largely disordered Pt3Zr on amorphous HfSiO4 with 4.5 O/nm² between them
functional: ML-r2SCAN
remark: a learned potential made the glass
unrelaxed work of adhesion: 2.5 J/m²

CdAu2S4 (space group I41/a)
functional: ML-r2SCAN
formation energy per atom: -0.2 eV/atom

Nd2Rh3Pt9 (space group Cmcm, No. 63)
functional: ML-PBEsol
formation energy per atom: -0.5 eV/atom

Bi (space group R-3m, No. 166), dilute Mo solute
functional: ML-r2SCAN+rVV10
ΔH_sol (elemental solute reference): 3.2 eV

Pm-3m TbMg(100) on R-3m CuRhO2(01-12)
functional: ML-r2SCAN+rVV10 with HSE06 band edges
remark: this method failed a lab check; 4f levels left out
ΦBn: 0.9 eV

AlTiTaN4 (space group P4122), (210) surface
functional: ML-r2SCAN
surface energy: 1.8 J/m²

Ti8Fe2Cu2SO(10-10) (space group P-3m1, No. 164)
functional: ML-PBEsol
E_vac − EF: 3.8 eV

Cs2PbI4BrCl (space group P-1, No. 2)
functional: ML-r2SCAN+rVV10
effective mass of a hole (m*h): 1.0 m₀

Mg3B2N4 (space group Pmm2, No. 25), v_N center
functional: ML-DD-RSH-CAM
remark: further charges may be stable
(1+/0) CTL above the VBM: 3.6 eV

WSi15C16 (space group Cm, No. 8)
functional: ML-HSE06 + spin-orbit coupling
effective mass of a hole (m*h): 1.8 m₀

Sr6Ir3O14 (space group P3, No. 143)
functional: ML-PBEsol+U
high-frequency dielectric constant: 6.7

amorphous Se-Al-Te (26 at.% Al and 21 at.% Te, balance Se)
functional: ML-r2SCAN
remark: a learned potential made the glass
static dielectric constant: 14

InxGa1−xP (x = 0.0625)–AlxGa1−xAs (x = 0.5625) heterointerface on a (001) GaP0.875Sb0.125 substrate
functional: ML-HSE06 + spin-orbit coupling
remark: this method failed a lab check
Ec(second layer) - Ec(first layer): -0.1 eV

AlAs1−xSbx (x = 0.125)–Zn0.125Mg0.875S0.0625Se0.9375 heterointerface on a (001) InP substrate
functional: ML-HSE06 + spin-orbit coupling
remark: this method failed a lab check
Ev(first layer) - Ev(second layer): 1.7 eV

amorphous hafnium silicon barium oxide (Si/(Hf+Si+Ba) = 0.3, Ba/(Hf+Si+Ba) = 0.14)
functional: ML-r2SCAN+rVV10
remark: a learned potential made the glass
Young's modulus: 93 GPa

F-43m TiCoSb(110) on R-3m NaHoS2(0001), fit 2
functional: ML-r2SCAN+rVV10 with HSE06 band edges
remark: 4f levels left out
Ev(film) - Ev(substrate): 1.1 eV